Estimated by a model fitted to DFT

With ML-estimated hybrid DFT (HSE06), we obtain for Ba on Zr's site next to Y on Zr's site in monoclinic ZrO2 (space group P21/c) an E$_{bind}$ for Ba$_{\mathrm{Zr}}^{•}$ + Y$_{\mathrm{Zr}}$′ -> (Ba$_{\mathrm{Zr}}$–Y$_{\mathrm{Zr}}$)$^{×}$ (energy cost of separating the pair) of 0.44 eV.
With surrogate hybrid DFT (HSE06), we obtain for the Fe$_{\mathrm{i}}$–Zr$_{\mathrm{Hf}}$ pair in monoclinic HfO$_2$ an E$_{bind}$ for Fermi level at the host's own trapped hole's level (energy cost of separating the pair) of 0.08 eV.
Calculations on the P$_{\mathrm{Te}}$–C$_{\mathrm{Te}}$ pair in zinc-blende ZnTe with ML-hybrid DFT (HSE06) yield an E$_{bind}$ for p-type limit, E$_F$ = E$_v$ (energy cost of separating the pair) of 0.27 eV.
With ML-predicted hybrid DFT (HSE06), we obtain for Ti migration by the interstitial mechanism in SnO (space group P4/nmm) (tetragonal, charge +2) a migration barrier of 1.1 eV.
Calculations on the Cl$_{\mathrm{S}}$–Be$_{\mathrm{Mo}}$ pair in 2H-MoS$_2$ with ML-estimated hybrid DFT (HSE06) yield an E$_{bind}$ for Be$_{\mathrm{Mo}}$′′ + Cl$_{\mathrm{S}}^{×}$ -> (Be$_{\mathrm{Mo}}$–Cl$_{\mathrm{S}}$)′′ (energy cost of separating the pair) of 1.69 eV.
With ML-predicted hybrid DFT (HSE06), we obtain for the Ni$_{\mathrm{i}}$–Ni$_{\mathrm{i}}$ pair in 3C-GaP (remark: shallow levels aren't counted) a (0/+) CTL above the VBM of 0.54 eV.
With ML-estimated hybrid DFT (HSE06), we obtain for the P$_{\mathrm{Ga}}$–F$_{\mathrm{As}}$ pair in zinc-blende GaAs (space group F$\bar{4}$3m) an E$_{bind}$ for neutral defects (energy cost of separating the pair) of 1.92 eV.
Calculations on Mg on C's site next to interstitial F in C (space group Fd-3m) with ML-hybrid DFT (HSE06) (remark: shallow levels aren't counted) yield a (0/+) CTL above the VBM of 0.22 eV.
Calculations on chromium interstitial migration in θ-Al$_2$O$_3$ (2+ charge state) with estimated DFT (r2SCAN) yield a migration barrier of 0.79 eV.
Calculations on As on Hf's site next to interstitial C in HfZrO4 (space group Pc) (an ordered alloy) with surrogate hybrid DFT (HSE06) yield an E$_{bind}$ for As$_{\mathrm{Hf}}$′ + C$_{\mathrm{i}}$′′ -> (As$_{\mathrm{Hf}}$–C$_{\mathrm{i}}$)′′′ (energy cost of separating the pair) of 1.08 eV.
Calculations on Pt migration by the interstitial mechanism in YOF (space group R-3m) (rhombohedral, charge +1) with ML-DFT (r2SCAN) yield a migration barrier of 1.62 eV.
Calculations on aluminum interstitial migration in zinc-blende BN (1- charge state) with surrogate DFT (r2SCAN) yield a migration barrier of 2.64 eV.
With surrogate hybrid DFT (HSE06), we obtain for Se on O's site next to interstitial Ni in tetragonal SrTiO3 (space group I4/mcm) an E$_{bind}$ for Se$_{\mathrm{O}}^{×}$ + Ni$_{\mathrm{i}}^{••}$ -> (Se$_{\mathrm{O}}$–Ni$_{\mathrm{i}}$)$^{••}$ (energy cost of separating the pair) of 0.2 eV.
Calculations on B on Sc's site next to interstitial Mn in cubic Sc2O3 (space group Ia-3) with ML-hybrid DFT (HSE06) (remark: shallow levels aren't counted) yield a (2-/-) CTL below the CBM of 0.33 eV.
With ML-estimated hybrid DFT (HSE06), we obtain for the N$_{\mathrm{i}}$–C$_{\mathrm{i}}$ pair in argutite (GeO$_2$) (remark: shallow levels aren't counted) a (+/3+) CTL above the VBM of 1.6 eV.
Calculations on silicon-vacancy-assisted migration of silicon-site potassium in 4H-SiC (1- charge state) with ML-estimated hybrid DFT (HSE06) yield a migration barrier of 4.47 eV.